# Surrogate-model predictions for real and hypothetical materials (not simulated directly)

When Br5LaTl2 (space group Pnma) is calculated with ML-r2SCAN+rVV10, the hole effective mass mh* is 1.46 mₑ.

When Cs3CuSn4 (space group Pmmn) is calculated with ML-r2SCAN, the hole effective mass mh* is 0.69 mₑ.

We ran ML-r2SCAN+rVV10 on Ba4BrC6CsO3 (space group P21/c) and found that its hole effective mass mh* is 3.6 mₑ.

We ran ML-r2SCAN, averaged at 300 K, over all directions on InGa3Se5 (space group P1) and found that its avg. mh* is 1.33 mₑ.

When Rb2Mg2TeO6 (space group P42212) is calculated with ML-r2SCAN, the hole effective mass mh* is 5.2 mₑ.

When H29PtC24N7 (space group P21/m) is calculated with ML-r2SCAN+rVV10, the hole effective mass mh* is 5.3 mₑ.

When Au2O4Sr (space group I41/a) is calculated with ML-r2SCAN, the hole effective mass mh* is 4.6 mₑ.

When C2Cs2F (space group C2/m) is calculated with ML-r2SCAN, the hole effective mass mh* is 3.4 mₑ.

When FeO16Zr7 (space group P1) is calculated with ML-r2SCAN, the hole effective mass mh* is 7.9 mₑ.

When Y2MgCoO6 (space group R-3) is calculated with ML-r2SCAN+U, the hole effective mass mh* is 2.53 mₑ.

We ran ML-r2SCAN+U on K2LiMnO4 (space group Fddd) and found that its hole effective mass mh* is 7.6 mₑ.

We ran ML-r2SCAN+rVV10 on CaS4Sn2Sr (space group P2/m) and found that its hole effective mass mh* is 0.39 mₑ.

When K2YCrO4 (space group P2/m) is calculated with ML-r2SCAN+U, the hole effective mass mh* is 4.9 mₑ.

When Gd4Al4O11 (space group Pm) is calculated with ML-r2SCAN, the hole effective mass mh* is 0.95 mₑ.

We ran ML-r2SCAN+rVV10 on Ga2N2OZn (space group P3m1) and found that its hole effective mass mh* is 1.46 mₑ.

We ran ML-r2SCAN+rVV10 on C2H3CuN4S (space group P21/c) and found that its hole effective mass mh* is 6.7 mₑ.

When SrCrSn2F8 (space group Pmmm) is calculated with ML-r2SCAN+U, the hole effective mass mh* is 14.0 mₑ.

When Ru2SiO6 (space group P42/mnm) is calculated with ML-r2SCAN, the hole effective mass mh* is 2.15 mₑ.

When O6TeZn3 (space group R3) is calculated with ML-r2SCAN, the hole effective mass mh* is 2.83 mₑ.

When Nd2O5Zr (space group P21/c) is calculated with ML-r2SCAN, the hole effective mass mh* is 3.6 mₑ.

We ran ML-r2SCAN+rVV10 on PAuSe2S2 (space group P1) and found that its hole effective mass mh* is 1.25 mₑ.

We ran ML-r2SCAN+U on Li3Co4PaO12 (space group Im-3) and found that its hole effective mass mh* is 3.8 mₑ.

When OSeZr (space group Fddd) is calculated with ML-r2SCAN, the hole effective mass mh* is 0.73 mₑ.

When AcKSSe (space group R3m) is calculated with ML-r2SCAN+rVV10, the hole effective mass mh* is 1.68 mₑ.